Estimates for ideal, clean interfaces

At the ML-r²SCAN+rVV10 level, orthorhombic CrB4(001)/orthorhombic SrCaSi(001) (remark: this method failed a lab check: work of separation) shows a work of interfacial separation of 2.22 J/m².

At the ML-r²SCAN+rVV10 level, R-3m MoB2(10-11) on Cmcm HfTe5(021) shows a work of interfacial separation of 1.95 J/m².

According to ML-r²SCAN+rVV10, Fm-3m HoS(100) on Imm2 Cu2SnTe3(010) has a work of interfacial separation of 0.84 J/m².

At the ML-r²SCAN+rVV10 level, orthorhombic Zn2SnO4(001) [spinel (100)]/cubic ZnTe(110) shows a work of interfacial separation of 0.86 J/m².